Within ML-r2SCAN, a neutral Be vacancy in Cd4BeTe5 in Imm2 (Be-rich) is found to have an energy of formation of 2.38 eV. Within ML-r²SCAN with hybrid band edges, a-B₀.₈Nb₀.₂O₁.₇ on top of gallium nitride (remark: a learned potential made the glass; this method failed a lab check) is found to have an E_c(B₀.₈Nb₀.₂O₁.₇) - E_c(GaN) of 2.03 eV. Within ML-r2SCAN, a (101)-oriented surface of Lu₂SbO₂ in I4/mmm, tetragonal is found to have an E_vac − E_F of 4.05 eV. P21/m ZrSe3(001) on R-3c Al2O3(01-12) was studied in ML-r²SCAN+rVV10 with HSE06 band edges, where its E_v(ZrSe₃) - E_v(Al₂O₃) equals 1.97 eV.